Calculated results with some random noise added

We ran approximate HSE06 on Ge on Ga's site next to Mg on Ga's site in wurtzite GaN and found that its charge-conserving binding energy for Ge_Ga(+1) + Mg_Ga(-1) → Ge_Ga–Mg_Ga(0) is 0.81 eV. When the Ca_Ga-Zn_Ga pair in beta-Ga2O3 is calculated with approximate HSE06, the binding energy (positive if they attract) (between neutral defects) is 0.73 eV. We ran approximate HSE06 on the B_Si-B_Si pair in orthorhombic Si2N2O and found that its Fermi-level-dependent binding energy at mid-gap is -1.05 eV. When the Si_Zr-V_O pair in monoclinic ZrO2 is calculated with approximate HSE06, the pair binding energy (Si_Zr(0) + v_O(+2) → Si_Zr–v_O(+2)) is 0.92 eV. When a complex of an interstitial H atom and Sc occupying one Hf site at nearest-neighbour separation in Hf0.5Zr0.5O2 in hafnia's polar orthorhombic form, with Hf and Zr in alternate (001) planes is calculated with approximate HSE06, the binding energy for all-neutral constituents is 4.74 eV. We ran approximate HSE06 on the In_Sn-In_Sn complex in α-SnO and found that its binding energy (positive if they attract) (In_Sn(-1) + In_Sn(-1) + h⁺ → In_Sn–In_Sn(-1)) is 0.68 eV. When Al on Si's site next to a vacancy of C in 4H-SiC is calculated with approximate HSE06, the E_B (neutral) is 2.55 eV. When Mg on Hf's site next to Ta on Hf's site in polar orthorhombic HfO2 is calculated with approximate HSE06, the binding energy for Mg_Hf(-2) + Ta_Hf(+1) → Mg_Hf–Ta_Hf(-1) is 0.57 eV. When the first-neighbour pair formed by the Al_Si substitutional defect and a single O vacancy in HfSiO4 [I41/amd] is calculated with approximate HSE06, the binding energy (positive if they attract) (Al_Si(-1) + v_O(-2) → Al_Si–v_O(-3)) is -0.94 eV. We ran approximate HSE06 on H at an interstitial site and Sr on the La sublattice side by side in hexagonal La2O3 [P-3m1] and found that its charge-neutral pair binding energy is 4.23 eV. When Si in place of one B atom paired with the B vacancy in cubic BAs [F-43m] is calculated with approximate HSE06, the complex binding energy for total charge 0 is 0.81 eV. We ran approximate HSE06 on lithium substituting for zinc beside indium replacing a zinc atom in wurtzite ZnO (remark: a level of Li_Zn(0) may be missing; Li_Zn probably holds its hole too weakly here) and found that its binding energy (positive if they attract) (between neutral defects) is 2.84 eV.